Surrogate-model predictions

MoO$_2$(101) (P4$_2$/mnm) grown on ZnSnSb$_2$(110) (I$\bar{4}$2d) | estimated r2SCAN+rVV10 (remark: this method failed a lab check: work of separation) | work of separation: 1.04 J/m²
R-3 ZnPdF6(0001) on P63/mmc GaSe(0001) | estimated r2SCAN+rVV10 | work of separation: 0.42 J/m²
Zr(0001) on top of anatase-type TiO$_2$(001) | estimated r2SCAN+rVV10 (remark: this method failed a lab check: a work of adhesion's change between two substrates) | work of separation: 2.81 J/m²
P63/mcm Y5Ge3(0001) on Fm-3m PbF2(111) | estimated r2SCAN+rVV10 (remark: this method failed a lab check: work of separation) | work of separation: 2.17 J/m²
R-3m B6P(10-11) on Fm-3m PbS(110) | estimated r2SCAN+rVV10 | work of separation: 1.73 J/m²
SrP(10$\bar{1}$0) (P$\bar{6}$2m) grown on K$_2$HgO$_2$(001) (I4/mmm) | estimated r2SCAN+rVV10 | work of separation: 0.52 J/m²
ZrTe$_5$(010) (Cmcm) grown on TaSi$_2$(10$\bar{1}$0) (P6$_4$22) | estimated r2SCAN+rVV10 | work of separation: 1.27 J/m²
RbTmO$_2$(10$\bar{1}$4) (R$\bar{3}$m) grown on CsBr(110) (Pm$\bar{3}$m) | estimated r2SCAN+rVV10 | work of separation: 0.36 J/m²
YbHg(100) (Pm$\bar{3}$m) grown on In(110) (I4/mmm) | estimated r2SCAN+rVV10 | work of separation: 1.89 J/m²
Ga(010) on top of CoSi$_2$(110) | estimated r2SCAN+rVV10 (remark: this method has passed no lab check, and failed one on pairs that react) | work of separation: 2.42 J/m²
Cs$_2$SnCl$_6$(100) (Fm$\bar{3}$m) grown on SnTe(100) (Fm$\bar{3}$m) | estimated r2SCAN+rVV10 | work of separation: 0.17 J/m²
P21/c LaTaO4(100) on Fd-3m MgAl2O4(110) | estimated r2SCAN+rVV10 | work of separation: 1.58 J/m²
NiS(11$\bar{2}$0) (R3m) grown on Sc$_5$Ge$_3$(10$\bar{1}$0) (P6$_3$/mcm) | estimated r2SCAN+rVV10 | work of separation: 3.12 J/m²
Pm-3n W(111) on C2/m Sc2Si2O7(010) | estimated r2SCAN+rVV10 (remark: this method failed a lab check: work of separation) | work of separation: 2.22 J/m²
WC(10$\bar{1}$1) (P$\bar{6}$m2) grown on Ba$_2$PbO$_4$(112) (I4/mmm) | estimated r2SCAN+rVV10 (remark: this method failed a lab check: work of separation) | work of separation: 3.23 J/m²
FeBO$_3$(10$\bar{1}$1) (R$\bar{3}$c) grown on PbBr$_2$(100) (Pnma) | estimated r2SCAN+rVV10 | work of separation: 0.65 J/m²
TaNi$_3$(010) (Pmmn) grown on Co$_2$B(110) (I4/mcm) | estimated r2SCAN+rVV10 | work of separation: 4.97 J/m²
YFeO$_3$(001) (Pnma) grown on Si$_3$Ge(112) (P$\bar{4}$m2) [diamond structure (110)] | estimated r2SCAN+rVV10 | work of separation: 2.43 J/m²
Ir(111) on top of MoC(10$\bar{1}$1) | estimated r2SCAN+rVV10 (remark: this method has passed no lab check, and failed one on pairs that react) | work of separation: 4.48 J/m²
F-43m AlP(110) on R-3c Ga2O3(01-12) | estimated r2SCAN+rVV10 | work of separation: 1.24 J/m²
Cu(100) (Fm$\bar{3}$m) grown on YGe(111) (Cmcm) | estimated r2SCAN+rVV10 | work of separation: 2.33 J/m²
LaGa$_2$(0001) (P6/mmm) grown on In(001) (I4/mmm) | estimated r2SCAN+rVV10 | work of separation: 2 J/m²
Pnnm Pd2B(110) on Im-3m Li(100) | estimated r2SCAN+rVV10 | work of separation: 2.39 J/m²
NiB(010) (Cmcm) grown on LiPb(01$\bar{1}$2) (R$\bar{3}$m) | estimated r2SCAN+rVV10 | work of separation: 1.77 J/m²
P63/mmc MnSb(10-11) on I-42m Ag2BaGeS4(100) | estimated r2SCAN+rVV10 (remark: this method failed a lab check: work of separation) | work of separation: 0.97 J/m²
InGaP$_2$(100) (P$\bar{4}$m2) [zincblende (110)] grown on BaZrN$_2$(001) (P4/nmm) | estimated r2SCAN+rVV10 | work of separation: 0.65 J/m²
Im-3m Li(100) on P2/c YTaO4(010) | estimated r2SCAN+rVV10 (remark: this method failed a lab check: work of separation) | work of separation: 0.94 J/m²
Po(100) (Pm$\bar{3}$m) grown on CuCrO$_2$(11$\bar{2}$0) (R$\bar{3}$m) | estimated r2SCAN+rVV10 (remark: this method failed a lab check: work of separation) | work of separation: 0.88 J/m²
CrB(010) (Cmcm) grown on MgAl$_2$O$_4$(100) (Fd$\bar{3}$m) | estimated r2SCAN+rVV10 (remark: this method failed a lab check: work of separation) | work of separation: 2.48 J/m²
La(111) on top of ZrSi(210) | estimated r2SCAN+rVV10 (remark: this method has passed no lab check, and failed one on pairs that react) | work of separation: 2.25 J/m²
PrCd(110) (Pm$\bar{3}$m) grown on TaSi$_2$(10$\bar{1}$0) (P6$_4$22) | estimated r2SCAN+rVV10 | work of separation: 2.69 J/m²
CoAl(111) (Pm$\bar{3}$m) grown on TaS$_2$(0001) (P6$_3$/mmc) | estimated r2SCAN+rVV10 | work of separation: 2.39 J/m²